Surrogate-model predictions

α-Al$_{2}$O$_{3}$, defect pair of tantalum replacing aluminum and interstitial oxygen / ML-predicted hybrid DFT (HSE06) / binding energy (positive if they attract) (Ta_Al(+2) + O_i(0) → Ta_Al–O_i(+2)) 0.36 eV
baddeleyite-type HfO$_{2}$, defect pair of molybdenum replacing hafnium and sulfur replacing oxygen / ML-hybrid DFT (HSE06) / binding energy (positive if they attract) (Mo_Hf(0) + S_O(0) → Mo_Hf–S_O(0)) 0.58 eV